Calculated results with some random noise added

Si-I, Au_Si-Cr_i complex; approximate HSE06; ε(0/-1) referenced to the valence band edge: 0.92 eV
wurtzite GaN, F atom at an interstitial site beside O on the N site; approximate HSE06 (remark: O_N–F_i(+2) can rearrange into a lower defect); transition level above valence band (+2/0): -0.29 eV
quartz (SiO2) (P3221), O monovacancy in the first coordination shell of P substituting for Si; approximate HSE06; binding energy in the neutral charge state: 1.45 eV
HfO2 (P21/c), vacancy-assisted W on Hf sites (with V_Hf) in the -2 charge state, monoclinic; approximate HSE06 (remark: The r2SCAN search in the smaller supercell gave a path whose top lies 0.2 eV above this path's highest saddle in that same cell); diffusion barrier (along [0 0 1]): 3.18 eV
4H-SiC, Al_Si-Ge_Si pair; approximate HSE06; equilibrium binding energy at the conduction band's bottom: -0.23 eV
α-Al2O3, Si on Al's site; approximate HSE06 (remark: some electrons of Si_Al(-2) may be the host's own; some electrons of Si_Al(-3) may be the host's own); -2/-3 level, VBM-referenced: 8.31 eV
w-AlN, complex of the Zr-on-Al substitution and substitutional B on the Al site at nearest-neighbour separation; approximate HSE06; binding energy (positive if they attract) (Fermi level at mid-gap): 0.1 eV